| crystal | space group | method | highest phonon frequency ω_max [cm-1] |
|---|---|---|---|
| Sc₂Sn₂O₅ | P2/c | ML-r2SCAN | 720 |
| Sr₃V₃B₇O₂₁ | R3̄m | ML-r2SCAN | 1430 |
| Ca₂PdF₈ | C2/m | ML-r2SCAN+U | 665 |
| Pd₂SnO₆ | C2/m | ML-r2SCAN+rVV10 | 643 |
| ScNiSi | Pnma | ML-r2SCAN | 390 |
| SnVO3 | P-1 | ML-r2SCAN+U | 726 |
| KSmS₂ | I4/m | ML-r2SCAN | 297 |
| In(TeO3)Cl | P21/c | ML-r2SCAN | 773 |